Values estimated by a neural network for possibly hypothetical materials:

According to ML-r2SCAN+rVV10, double-layer V2CdSe4 (remark: this method failed a lab check) has a work of separation W_sep of 0.366 J/m2.
At the ML-r2SCAN+rVV10 level, CuIn8As7S32 (P1) shows a shear modulus G of 10.8 GPa.